Learned estimates of DFT results for real and hypothetical materials (not calculations):

| compound | symmetry | system | method | result |
|---|---|---|---|---|
| rhombohedral Ga4CdSb4S | R3m, rhombohedral | - | ML-r²SCAN | mean lattice thermal conductivity with one isotope of each element at 300 K by the Boltzmann equation in r2SCAN 13.0 W/(m K) |
| monoclinic BV3O9 | P21/m, monoclinic | - | ML-r²SCAN | mean lattice thermal conductivity with one isotope of each element at 300 K by the Boltzmann equation in r2SCAN 3.8 W/(m K) |
| tetragonal ordered Cs0.25K0.75RbCO3 | P4/n, tetragonal | temperature: 300 | ML-r²SCAN | mean lattice thermal conductivity with one isotope of each element at 300 K by the Boltzmann equation in r2SCAN 0.55 W/(m K) |
| Li4TeO5 | I4/m | at 300 K | ML-r2SCAN+U | isotopically pure lattice thermal conductivity 4.7 W/(m K) |
| Gd2GeO5 | Pnma | - | ML-r²SCAN | mean lattice thermal conductivity with one isotope of each element at 300 K by the Boltzmann equation in r2SCAN 6.8 W/(m K) |
| monoclinic ordered Cd0.5Zn0.5SiP2 | Pc, monoclinic | - | ML-r²SCAN | mean lattice thermal conductivity with one isotope of each element at 300 K by the Boltzmann equation in r2SCAN 14.1 W/(m K) |
| triclinic CuBa2P3O12 | P-1, triclinic | at 300 K | ML-r2SCAN+U | isotopically pure lattice thermal conductivity 1.60 W/(m K) |
| hexagonal GaScO3 | P63/mmc, hexagonal | at 300 K | ML-r²SCAN | isotopically pure lattice thermal conductivity 16.8 W/(m K) |